Estimates, from a fitted model

Students should remember that K2TcF8 (Pnma, no. 62) has an ML-estimated highest Γ-point phonon frequency of 683 cm⁻¹. Students should remember that K3PS3 has an ML-estimated highest Γ-point phonon frequency of 578 cm⁻¹.